Machine-learning estimates, not calculations

Nitrogen substituting for oxygen adjacent to interstitial nitrogen in hafnium oxide (HfO2) [Pca2_1, #29] was studied in estimated HSE06 hybrid DFT (remark: shallow levels aren't counted), where its transition level below conduction band (+1/0) equals 3.61 eV.
Oxygen substituting for sulfur adjacent to zinc substituting for molybdenum in molybdenite (MoS2) [P6_3/mmc, #194] was studied in ML-HSE06 hybrid DFT, where its binding energy (positive if they attract) (Fermi level at the conduction band's bottom) equals 0.24 eV.